Q: What does ML-r2SCAN give for a dilute Nb dopant in bcc W?
A: The solution energy relative to the elemental solute is -0.31 eV.

Q: What does ML-r2SCAN+rVV10 give for a dilute Te dopant in orthorhombic Ag [Cmce, No. 64]?
A: The solution energy relative to the elemental solute is 0.16 eV.

Q: What does ML-r2SCAN give for a dilute Ru dopant in cubic Mo [Im-3m, No. 229]?
A: The solution energy relative to the elemental solute is 0.60 eV.

Q: What does ML-r2SCAN give for a dilute Cr dopant in hexagonal La [P6_3/mmc, No. 194]?
A: The solution energy relative to the elemental solute is 0.95 eV.